Calculated results with some random noise added

1. o-HfO2 [Pca21], Si on Hf's site: approximate HSE06 thermodynamic charge transition level (+1/0) from the valence band 1.33 eV